Machine-learning estimates, not calculations

InGaZnO4 (IGZO) in P2/m, no. 10, O-Sb pair (O_i–Sb_Zn), an ordered alloy
functional: ML-predicted HSE06
pair binding energy (positive = bound) for Sb_Zn⁺ + O_i⁰ + e⁻ -> (Sb_Zn-O_i)⁰: 1.79 eV

monoclinic hafnium oxide, Ti-Ta pair (TiHf–TaHf)
functional: ML-HSE06
pair binding energy (positive = bound) for neutral defects: 1.16 eV

diamond-cubic Ge in Fd-3m, Zn on Ge's site next to interstitial H
functional: ML-predicted HSE06
pair binding energy (positive = bound) for E_F at the VBM: 1.1 eV

AlN (aluminum nitride), Ca-Al pair (CaAl–AlN)
functional: ML-HSE06
pair binding energy (positive = bound) for E_F at the VBM: 3.77 eV

alpha-quartz silica, Li-Ge pair (LiSi–GeSi)
functional: ML-estimated HSE06
remark: shallow levels aren't counted
(-/2-) CTL above the VBM: 3.71 eV

diamond-cubic C in Fd-3m, Mn–vacancy pair moving on the C sublattice, 2- charge state
functional: ML-estimated r²SCAN
migration barrier: 6.84 eV

GaN (gallium nitride), Si diffusing interstitially, q=0
functional: ML-estimated r²SCAN
migration barrier: 1.13 eV

4H-silicon carbide, Sc-As pair (ScC–AsSi)
functional: ML-estimated HSE06
remark: shallow levels aren't counted
(3+/2+) CTL below the CBM: 3.14 eV